These calculated values have been blurred a little, so none is exact.

For the C(O)-H(i) associate in alpha-quartz silicon(IV) oxide, the approximate HSE06 pair binding energy for p-type limit, EF = Ev (positive means attraction) is -2.7 eV.
The approximate r2SCAN number for the pair binding energy for (Al(Ga)-Zn(Ga))⁰ from Al(Ga)⁰ + Zn(Ga)⁰ (positive means attraction) of Al on Ga's site next to Zn on Ga's site in InGaZnO4 (P2/m, an ordered alloy) is 0.31 eV.
Approximate HSE06 | the N(O)-Y(Zr) associate in zircon (ZrSiO4) | pair binding energy for (N(O)-Y(Zr))⁻ from N(O)⁰ + Y(Zr)⁻ (positive means attraction) | -0.30 eV
If approximate PBE0 is used for the N(O)-N(O) associate in baddeleyite-type hafnium dioxide, the resulting pair binding energy for (N(O)-N(O))²⁺ from N(O)⁰ + N(O)²⁺ (positive means attraction) is 3.21 eV.
For a system consisting of the Sn(Si)-Vac(O) associate in alpha-quartz silicon(IV) oxide (P3221), the approximate r2SCAN pair binding energy for (Sn(Si)-Vac(O))⁻ from Sn(Si)⁻ + Vac(O)⁰ (positive means attraction) is about 2.13 eV.
Density functional theory with approximate HSE06 puts the pair binding energy for n-type limit, EF = Ec (positive means attraction) for the In(Sn)-Y(Sn) associate in α-tin(II) oxide (P4/nmm) at about 0.59 eV.
The value we adopt for the approximate HSE06 pair binding energy for EF = Ev + Eg/2 (positive means attraction) of the Cl(O)-Cl(O) associate in wurtzite zinc monoxide (P63mc) is about -0.3 eV.
For a defect pair of a germanium substitutional on silicon and a vanadium substitutional on silicon in 4H-carborundum (P63mc), the approximate HSE06 pair binding energy for (Ge(Si)-vanadium(Si))⁻ from Ge(Si)⁰ + vanadium(Si)⁻ (positive means attraction) is about 0.20 eV.
Approximate r2SCAN | the F(O)-Vac(O) associate in anatase titanium(IV) oxide | pair binding energy for (F(O)-Vac(O))³⁺ from F(O)⁺ + Vac(O)²⁺ (positive means attraction) | 0.08 eV
Entry for the In(Si)-P(Si) associate in diamond cubic elemental silicon: approximate HSE06 pair binding energy for n-type limit, EF = Ec (positive means attraction) = 0.7 eV.
Our approximate HSE06 estimate of the pair binding energy for (N(O)-W(Hf))⁴⁻ from N(O)⁻ + W(Hf)³⁻ (positive means attraction) for the N(O)-W(Hf) associate in ordered Hf0.5Zr0.5O2 (Pc, an ordered alloy) (remark: some electrons of N_O–W_Hf(-4) may be the host's own; some electrons of W_Hf(-3) may be the host's own; a level of N_O–W_Hf may be missing) is about -0.17 eV.
For the Sn(In)-Vac(Ga) associate in CuAu-type In0.5Ga0.5As (an ordered alloy) (remark: Sn_In–v_Ga can rearrange into a lower defect; v_Ga can rearrange into a lower defect), the pair binding energy for (Sn(In)-Vac(Ga))⁻ from Sn(In)⁺ + Vac(Ga)²⁻ (positive means attraction) expected from approximate HSE06 is 1.02 eV.
The approximate HSE06 number for the pair binding energy for EF = Ev + Eg/2 (positive means attraction) of the F(O)-Sn(In) associate in c-indium sesquioxide is about -0.82 eV.
As for the Mn(Ga)-F(i) associate in wurtzite gallium mononitride (remark: Mn_Ga–F_i can rearrange into a lower defect; F_i can rearrange into a lower defect), the pair binding energy for n-type limit, EF = Ec (positive means attraction) with approximate HSE06 comes out at -0.51 eV.
In approximate HSE06, the pair binding energy for (Mg(B)-N(B))⁻ from Mg(B)⁻ + N(B)⁰ (positive means attraction) associated with the Mg(B)-N(B) associate in h-boron nitride (P63/mmc) is 0.51 eV.
The approximate HSE06 pair binding energy for n-type limit, EF = Ec (positive means attraction) for the Ca(Ga)-H(i) associate in alpha-gallium mononitride is about 0.7 eV.
Note that the approximate HSE06 pair binding energy for (Al(Hf)-Sn(Hf))⁻ from Al(Hf)⁻ + Sn(Hf)⁰ (positive means attraction) for Al on Hf's site next to Sn on Hf's site in monoclinic HfO2 (P21/c) is about 0.5 eV.
